{"formula": "amorphous B2Sr2O5 on GaN", "xc": "ML-r²SCAN with hybrid band edges", "remark": "a learned potential made the glass; this method failed a lab check", "conduction band offset (barrier for electrons) [eV]": 2.32}
{"formula": "4H-SiC–a-BScO3 interface", "xc": "ML-r²SCAN with hybrid band edges", "remark": "a learned potential made the glass; this method failed a lab check", "conduction band offset (barrier for electrons) [eV]": 1.57}
{"formula": "amorphous Hf0.8Y0.2O1.9 on GaN", "xc": "ML-r²SCAN with hybrid band edges", "remark": "a learned potential made the glass; this method failed a lab check", "conduction band offset (barrier for electrons) [eV]": 1.81}
{"formula": "ML MoTe2–a-PrO1.29N0.14 interface", "xc": "ML-r²SCAN with hybrid band edges", "remark": "a learned potential made the glass; this method failed a lab check; 4f levels left out", "conduction band offset (barrier for electrons) [eV]": 2.54}
{"formula": "GaP–a-Y0.5Ti0.5O1.07N0.46 interface", "xc": "ML-r²SCAN with hybrid band edges", "remark": "a learned potential made the glass; this method failed a lab check", "conduction band offset (barrier for electrons) [eV]": 0.38}
{"formula": "amorphous TaYO4 on GaAs", "xc": "ML-r²SCAN with hybrid band edges", "remark": "a learned potential made the glass; this method failed a lab check", "conduction band offset (barrier for electrons) [eV]": 1.66}
{"formula": "4H-SiC–a-Mg0.6Be0.4O interface", "xc": "ML-r²SCAN with hybrid band edges", "remark": "a learned potential made the glass; this method failed a lab check", "conduction band offset (barrier for electrons) [eV]": 0.59}
{"formula": "GaAs–a-BaBeO2 interface", "xc": "ML-r²SCAN with hybrid band edges", "remark": "a learned potential made the glass; this method failed a lab check", "conduction band offset (barrier for electrons) [eV]": 1.80}
{"formula": "InGaAs2–a-Al0.8Ge0.2O1.6 interface", "xc": "ML-r²SCAN with hybrid band edges", "remark": "a learned potential made the glass; this method failed a lab check", "conduction band offset (barrier for electrons) [eV]": 2.57}
{"formula": "ML WS2–a-Y0.9Er0.1O1.5 interface", "xc": "ML-r²SCAN with hybrid band edges", "remark": "a learned potential made the glass; this method failed a lab check; 4f levels left out", "conduction band offset (barrier for electrons) [eV]": 3.08}
{"formula": "SiGe–a-Hf0.7P0.3O1.31N0.56 interface", "xc": "ML-r²SCAN with hybrid band edges, after melting in r²SCAN", "remark": "this method failed a lab check", "conduction band offset (barrier for electrons) [eV]": 1.92}
{"formula": "amorphous Ti0.6Ho0.4O1.31N0.33 on GaN", "xc": "ML-r²SCAN with hybrid band edges", "remark": "a learned potential made the glass; this method failed a lab check; 4f levels left out", "conduction band offset (barrier for electrons) [eV]": 0.58}
{"formula": "4H-SiC–a-P0.5Si0.5O1.64N0.41 interface", "xc": "ML-r²SCAN with hybrid band edges", "remark": "a learned potential made the glass; this method failed a lab check", "conduction band offset (barrier for electrons) [eV]": 3.65}
{"formula": "4H-SiC–a-GaO0.91N0.39 interface", "xc": "ML-r²SCAN with hybrid band edges", "remark": "a learned potential made the glass; this method failed a lab check", "conduction band offset (barrier for electrons) [eV]": -1.25}
{"formula": "amorphous SmHoO3 on 4H-SiC", "xc": "ML-r²SCAN with hybrid band edges", "remark": "a learned potential made the glass; this method failed a lab check; 4f levels left out", "conduction band offset (barrier for electrons) [eV]": -0.26}
{"formula": "ML WSe2–a-Nb0.8Sr0.2O1.6N0.4 interface", "xc": "ML-r²SCAN with hybrid band edges", "remark": "a learned potential made the glass; this method failed a lab check", "conduction band offset (barrier for electrons) [eV]": 0.05}
{"formula": "ML WSe2–a-Ti0.6Zr0.4O2 interface", "xc": "ML-r²SCAN with hybrid band edges", "remark": "a learned potential made the glass; this method failed a lab check", "conduction band offset (barrier for electrons) [eV]": 0.04}
{"formula": "4H-SiC–a-N2O3 interface", "xc": "ML-r²SCAN with hybrid band edges", "remark": "a learned potential made the glass; this method failed a lab check", "conduction band offset (barrier for electrons) [eV]": 2.06}
{"formula": "Ge–a-AlO0.6N0.6 interface", "xc": "ML-r²SCAN with hybrid band edges", "remark": "a learned potential made the glass; this method failed a lab check", "conduction band offset (barrier for electrons) [eV]": 2.00}
{"formula": "amorphous Nb0.6Si0.4O1.4N0.6 on 4H-SiC", "xc": "ML-r²SCAN with hybrid band edges", "remark": "a learned potential made the glass; this method failed a lab check", "conduction band offset (barrier for electrons) [eV]": -0.15}
{"formula": "amorphous Ga0.7Ba0.3O1.35 on monolayer WSe2", "xc": "ML-r²SCAN with hybrid band edges", "remark": "a learned potential made the glass; this method failed a lab check", "conduction band offset (barrier for electrons) [eV]": 1.18}
{"formula": "InP–a-Lu0.6Ga0.4O1.09N0.27 interface", "xc": "ML-r²SCAN with hybrid band edges", "remark": "a learned potential made the glass; this method failed a lab check", "conduction band offset (barrier for electrons) [eV]": 1.65}
{"formula": "SiGe–a-Ba0.8Zr0.2O1.2 interface", "xc": "ML-r²SCAN with hybrid band edges", "remark": "a learned potential made the glass; this method failed a lab check", "conduction band offset (barrier for electrons) [eV]": 1.43}
{"formula": "amorphous B0.9Nb0.1O1.6 on monolayer WS2", "xc": "ML-r²SCAN with hybrid band edges", "remark": "a learned potential made the glass; this method failed a lab check", "conduction band offset (barrier for electrons) [eV]": 1.71}
{"formula": "ML MoS2–a-Si0.9Mg0.1O1.9 interface", "xc": "ML-r²SCAN with hybrid band edges", "remark": "a learned potential made the glass; this method failed a lab check", "conduction band offset (barrier for electrons) [eV]": 2.98}
{"formula": "ML WSe2–a-Ba0.9Ti0.1O1.1 interface", "xc": "ML-r²SCAN with hybrid band edges", "remark": "a learned potential made the glass; this method failed a lab check", "conduction band offset (barrier for electrons) [eV]": 2.44}
{"formula": "GaN–a-Ga0.5Sn0.5O1.5N0.17 interface", "xc": "ML-r²SCAN with hybrid band edges", "remark": "a learned potential made the glass; this method failed a lab check", "conduction band offset (barrier for electrons) [eV]": -0.69}
{"formula": "GaAs–a-B2O3 interface", "xc": "ML-r²SCAN with hybrid band edges", "remark": "a learned potential made the glass; this method failed a lab check", "conduction band offset (barrier for electrons) [eV]": 4.24}
{"formula": "GaN–a-Si0.9B0.1O0.43N1.01 interface", "xc": "ML-r²SCAN with hybrid band edges", "remark": "a learned potential made the glass; this method failed a lab check", "conduction band offset (barrier for electrons) [eV]": 2.76}
{"formula": "Ge–a-La0.6Sc0.4O1.5 interface", "xc": "ML-r²SCAN with hybrid band edges", "remark": "a learned potential made the glass; this method failed a lab check", "conduction band offset (barrier for electrons) [eV]": 2.80}
{"formula": "In2AsP–a-Sr0.8Al0.2O1.1 interface", "xc": "ML-r²SCAN with hybrid band edges", "remark": "a learned potential made the glass; this method failed a lab check", "conduction band offset (barrier for electrons) [eV]": 2.46}
{"formula": "InGaAs2–a-Si3N4 interface", "xc": "ML-r²SCAN with hybrid band edges", "remark": "a learned potential made the glass; this method failed a lab check", "conduction band offset (barrier for electrons) [eV]": 2.76}